Machine-learning estimates for possibly hypothetical materials (not simulated directly):

Sc2W3O12 [Pbcn], Mg on Sc's site, in the growth that favours it most | ML-r²SCAN with HSE06 band edges (remark: further charges may be stable) | defect formation energy at mid-gap 0.6 eV
ordered BeTe0.75Se0.25 [P-4m2], Be vacancy, optimal growth conditions for forming the defect | ML-r²SCAN with HSE06 band edges (remark: further charges may be stable) | defect formation energy at mid-gap 0.5 eV
CaB2TeO6 [Pna21], N substitutional on O, optimal growth conditions for forming the defect | ML-r²SCAN with HSE06 band edges (remark: further charges may be stable) | defect formation energy at mid-gap 3.0 eV
Zn3SeS2 [Cc], Li substitutional on Zn, optimal growth conditions for forming the defect | ML-r²SCAN with HSE06 band edges (remark: further charges may be stable) | defect formation energy at mid-gap -0.1 eV
ordered AlSb0.75As0.25 [P-43m], As self-interstitial, optimal growth conditions for forming the defect | ML-r²SCAN+rVV10 with HSE06 band edges (remark: further charges may be stable) | defect formation energy at mid-gap 3.3 eV
Sr2CaSb2 [Cmc21], Mg substitutional on Ca, optimal growth conditions for forming the defect | ML-r²SCAN+rVV10 with HSE06 band edges (remark: further charges may be stable) | defect formation energy at mid-gap 0.2 eV
MgMoO4·H2O [P-1], C on O's site, in the growth that favours it most | ML-r²SCAN with HSE06 band edges (remark: further charges may be stable) | defect formation energy at mid-gap 5.4 eV
Mg2CdSe3 [Cc], interstitial N | an ML model of the study of a defect (r²SCAN+rVV10, against HSE06's band edges, with one trapped carrier's self-interaction removed) (remark: further charges may be stable) | defect formation energy at mid-gap under the most favorable growth conditions 4.1 eV
SrSnTeO6 [P312], Mn substitutional on Sn, optimal growth conditions for forming the defect | ML-r²SCAN with HSE06 band edges (remark: further charges may be stable) | defect formation energy at mid-gap 0.3 eV
molybdenum disulphide [P63/mmc], Ta substitutional on Mo, optimal growth conditions for forming the defect | ML-r²SCAN+rVV10 with HSE06 band edges (remark: further charges may be stable) | defect formation energy at mid-gap -0.4 eV
MgSi2O5 [Cmcm], Ga substitutional on Si, optimal growth conditions for forming the defect | ML-r²SCAN with HSE06 band edges (remark: further charges may be stable) | defect formation energy at mid-gap -0.4 eV
YTa3N6 [P21/m], interstitial H | an ML model of the study of a defect (r²SCAN, against HSE06's band edges) (remark: further charges may be stable) | defect formation energy at mid-gap under the most favorable growth conditions 0.2 eV
BaNbSbO6 [P-31c], O self-interstitial, optimal growth conditions for forming the defect | ML-r²SCAN with HSE06 band edges (remark: further charges may be stable) | defect formation energy at mid-gap 2.1 eV
Ag2WS4 [P-42m], interstitial Li | an ML model of the study of a defect (r²SCAN+rVV10, against HSE06's band edges) (remark: further charges may be stable) | defect formation energy at mid-gap under the most favorable growth conditions 1.1 eV
TlBS3 [P21/c], Tl vacancy, in the growth that favours it most | ML-r²SCAN with HSE06 band edges (remark: further charges may be stable) | defect formation energy at mid-gap -0.2 eV
zinc sulphide [P63mc], interstitial Cl | an ML model of the study of a defect (r²SCAN, against HSE06's band edges) (remark: further charges may be stable) | defect formation energy at mid-gap under the most favorable growth conditions 3.3 eV
CaZnSi2O6 [C2/c], vanadium substitutional on Zn, optimal growth conditions for forming the defect | ML-r²SCAN with HSE06 band edges (remark: further charges may be stable) | defect formation energy at mid-gap 0.0 eV
FeP4 [C2/c], interstitial Mg | an ML model of the study of a defect (r²SCAN, against HSE06's band edges) (remark: further charges may be stable) | defect formation energy at mid-gap under the most favorable growth conditions 3.4 eV
Y3ScO6 [Ia-3], Mg on Y's site, in the growth that favours it most | ML-r²SCAN with HSE06 band edges (remark: further charges may be stable) | defect formation energy at mid-gap 0.7 eV
ordered GaSb0.75As0.25 [P-43m], Si substitutional on Ga, optimal growth conditions for forming the defect | ML-r²SCAN+rVV10 with HSE06 band edges (remark: further charges may be stable) | defect formation energy at mid-gap 0.6 eV
barium sulfide [Fm-3m], O substitutional on S, optimal growth conditions for forming the defect | ML-r²SCAN with HSE06 band edges (remark: further charges may be stable) | defect formation energy at mid-gap 0.9 eV
tetragonal spinel zinc germanate, Zn vacancy, optimal growth conditions for forming the defect | ML-r²SCAN with HSE06 band edges (remark: further charges may be stable) | defect formation energy at mid-gap 2.7 eV
ordered Mg0.75Zn0.25Se [P-43m], interstitial H, optimal growth conditions for forming the defect | ML-r²SCAN+rVV10 with HSE06 band edges (remark: further charges may be stable) | defect formation energy at mid-gap 1.9 eV
alpha-strontium aluminate, Rb substitutional on Sr, optimal growth conditions for forming the defect | ML-r²SCAN with HSE06 band edges (remark: further charges may be stable) | defect formation energy at mid-gap 0.6 eV